These calculated values have been blurred a little, so none is exact

Task: estimate the approximate HSE06 result for the point defect Be_Si in 3C-silicon carbide (space group #216).
Answer: transition level above valence band (0/-1) 0.66 eV

Q: What does approximate HSE06 give for Mg on Hf's site next to Si on Hf's site in monoclinic HfO2 (space group P21/c) (remark: the host may rearrange around Mg_Hf–Si_Hf(+1); a lower state of Mg_Hf–Si_Hf(+1) may be missing; the host may rearrange around Mg_Hf–Si_Hf(0))?
A: The transition level above valence band (+1/0) is 0.83 eV.

Task: estimate the approximate HSE06 result for Ga_Zr-Hf_Zr in monoclinic zirconia (space group #14).
Answer: transition level above valence band (0/-1) 0.74 eV

Q: What does approximate HSE06 give for Hf_Al-V_Al in sapphire (alumina)?
A: The transition level above valence band (-1/-2) is 1.39 eV.